formula  functional  remark  E-modulus [GPa]
a-In2O3-Al2O3-SnO2-HfO2 (molar ratio 33.3:21.7:27.9:17.1)  ML-r²SCAN+rVV10  a learned potential made the glass  126
a-SiO2-CaO-MgO (molar ratio 62:30:8)  ML-r²SCAN+rVV10  a learned potential made the glass  72
amorphous Ni69Si31 oxynitride with 50% N  ML-r²SCAN+rVV10  a learned potential made the glass  120
amorphous In10Al12Se59Te19  ML-r²SCAN+rVV10  a learned potential made the glass  22.6
amorphous Ge58Sn30S12  ML-r²SCAN+rVV10  a learned potential made the glass  62
a-GaO0.07N0.95  ML-r²SCAN+rVV10  a learned potential made the glass  141
amorphous Co75Zr9B8Si8 alloy  ML-DFT (r2SCAN)  a learned potential made the glass; the modulus is about 15% above a fully relaxed glass's  155
amorphous Zr55Hf29Ti16 oxide  ML-r²SCAN+rVV10  a learned potential made the glass  140
a-Si0.77B0.11Al0.08Ga0.04O1.37N0.34  ML-r²SCAN+rVV10  a learned potential made the glass  90
a-Al69H20Co11 (ρ = 2.283 g/cm³)  ML-r²SCAN+rVV10  a learned potential made the glass  115
amorphous La51Si44Fe5 oxynitride with 19% N  ML-r²SCAN+rVV10  a learned potential made the glass  86
a-N48Si47O5 (ρ = 2.504 g/cm³)  ML-r²SCAN+rVV10  a learned potential made the glass  176
amorphous Fe51B40Sc9  ML-DFT (r2SCAN)  a learned potential made the glass; the modulus is about 15% above a fully relaxed glass's  197
amorphous Mo60Si29Nb11 alloy  ML-DFT (r2SCAN)  a learned potential made the glass; the modulus is about 15% above a fully relaxed glass's  198
amorphous Mo77Au18W5  ML-DFT (r2SCAN)  a learned potential made the glass; the modulus is about 15% above a fully relaxed glass's  150
amorphous Zr77Pd23 oxynitride with 40% N  ML-r²SCAN+rVV10  a learned potential made the glass  136
a-HfO2-SiO2-P2O5 (molar ratio 49.5:45.3:5.3)  ML-r²SCAN+rVV10  a learned potential made the glass  86
amorphous Zr96Al4 oxynitride with 25% N  ML-r²SCAN+rVV10  a learned potential made the glass  148
a-Se42Si29Sb29  ML-r²SCAN+rVV10  a learned potential made the glass  23.4
amorphous Si62Fe29H9 at 2.249 g/cm³  ML-r²SCAN+rVV10  a learned potential made the glass  141
a-Bi2O3-SiO2-B2O3 (molar ratio 41:50.7:8.2)  ML-r²SCAN+rVV10  a learned potential made the glass  52.1
amorphous W50Ta50 oxide  ML-r²SCAN+rVV10  a learned potential made the glass  55
amorphous Mo35Al27Y22Zr16  ML-DFT (r2SCAN)  a learned potential made the glass; the modulus is about 15% above a fully relaxed glass's  91
a-Si0.6Al0.3Ge0.1O1.06N0.52  ML-r²SCAN+rVV10  a learned potential made the glass  136
a-Te93Sb5Se2  ML-r²SCAN+rVV10  a learned potential made the glass  19.4
a-As54Ag46  ML-r²SCAN+rVV10  a learned potential made the glass  44.8
a-Nb2O5-Ta2O5-SiO2 (molar ratio 55.6:29.6:14.8)  ML-r²SCAN+rVV10  a learned potential made the glass  71
a-Nb2O5-SiO2-Bi2O3 (molar ratio 40.3:56.1:3.6)  ML-r²SCAN+rVV10  a learned potential made the glass  59
amorphous As8S40Te45Si7  ML-r²SCAN+rVV10  a learned potential made the glass  16.6
amorphous Ti54Ta41Hf5 oxide  ML-r²SCAN+rVV10  a learned potential made the glass  106
a-Te40Nb34Ag26  ML-r²SCAN+rVV10  a learned potential made the glass  47.6
a-HfO2-SiO2-Al2O3 (molar ratio 57.9:36.8:5.3)  ML-r²SCAN+rVV10  a learned potential made the glass  110